Estimates for ideal, clean interfaces

P63/mmc NbSe2(0001) on Fm-3m Co2MnSn(100) was studied in ML-estimated r²SCAN+rVV10, where its W_sep equals 2.11 J m⁻².

Within ML-estimated r²SCAN+rVV10, sodium(111)/Ta3AlC2(0001) is found to have a W_sep of 1.4 J m⁻².

Within ML-estimated r²SCAN+rVV10, Pmc21 ScAlN2(100) [wurtzite (11-20)] on R-3m Ba3V2O8(0001) is found to have a W_sep of 0.97 J m⁻².

Within ML-estimated r²SCAN+rVV10, I-42d AgGaSe2(110) on Pnma MgB4(001) is found to have a W_sep of 1.56 J m⁻².